Estimated by a model fitted to DFT

Within ML-predicted HSE06, the yttrium-lithium pair (Y_Hf–Liᵢ) in monoclinic HfO₂ (P2₁/c) is found to have a binding energy (positive if they attract) (Fermi level at the host's own trapped hole's level) of -0.01 eV.